## Hf2CaTaN6 (P-6m2)
ML-r2SCAN meta-GGA results
average volume per atom: 12.6 Å3/atom

## Ba₃Ag₄Sn₄ (Immm)
ML-r2SCAN+rVV10 results
average volume per atom: 29.3 Å3/atom